Task: estimate the ML-r2SCAN with HSE06 band edges result for oxygen-site fluorine (FO) in Al₇Si₆BO₂₄ [P312, #149] (remark: further charges may be stable).
Answer: transition level above valence band (+1/0) 5.32 eV

Q: What does ML-DFT-HSE06 give for a tungsten vacancy (VW) in LaYW₂N₆ [Cm, #8] (remark: further charges may be stable)?
A: The transition level above valence band (+1/0) is 1.76 eV.